1. amorphous Se0.43Ge0.22Sb0.21P0.14: ML-r2SCAN+rVV10 (remark: a learned potential made the glass) Young's modulus (Y) 25.9 GPa